Output of a DFT surrogate for materials that may not exist

[ML-r2SCAN] La3MnGe4S (P6_3/m): αV/3 at 300 K = 13.6 ppm/K
[ML-r2SCAN] ordered VIrGe0.5Si0.5 (Pm): estimated band-gap energy = 0.51 eV
[ML-r2SCAN] Ho3Fe2Si4 (C2/m): E_f = -0.68 eV atom⁻¹
[ML-r²SCAN+U] Li3Fe2(PO4)3 (lithium iron(III) phosphate) (R-3) (remark: without LO-TO splitting): highest optical phonon frequency at Γ = 1169 cm^-1
[ML-r²SCAN+rVV10] LiGeSi2As3 (Pnma), (013) facet: E_surf = 0.51 J m⁻²
[ML-r2SCAN] Sr5Sn2As (I4/mcm): shear modulus G = 22.6 GPa
[an ML model of a dielectric-dependent hybrid + spin-orbit coupling] PbZrO3/NaTa0.75Nb0.25O3 on LaAlO3(001) (remark: this method failed a lab check): ΔEv (first layer relative to the second layer) = 1.40 eV
[ML-HSE06] Np(SeH)Se (Pmn2_1): estimated band-gap energy = 1.42 eV
[ML-PBEsol + spin-orbit coupling] Y12Ta4Ga4Pd9Pt5 (P-6m2): electrical resistivity at 300 K = 128 micro-ohm cm
[an ML model of a dielectric-dependent hybrid + spin-orbit coupling] La0.5Y0.5Al0.5Sc0.5O3/YInO3, strained to KTa0.5Nb0.5O3 (001) (remark: this method failed a lab check): ΔEc (second layer relative to the first layer) = -1.49 eV
[ML-r²SCAN+rVV10] TeS5 (C2): valence-band hole effective mass = 0.92 mₑ
[ML-DD-RSH-CAM] Sr3Zr2O7 (I4/mmm), Zr on Sr's site (remark: further charges may be stable): (+/0) charge transition level above the VBM = 5.75 eV
[ML-r²SCAN+rVV10] Tl2GeSeS2 (P-1): valence-band hole effective mass = 0.87 mₑ
[ML-r2SCAN] BaZn2O3 (Pna21): average lattice thermal conductivity κL at 300 K without isotope scattering (Boltzmann transport equation, r2SCAN) = 2.24 W/(m·K)
[ML-r²SCAN+rVV10] P (phosphorus) (Cmce), dilute Ba impurity: enthalpy of solution from the pure element = 0.03 eV
[ML-r²SCAN+rVV10] Zn3Pd3(CrO3)4 (I-43d): estimated band-gap energy = 0.48 eV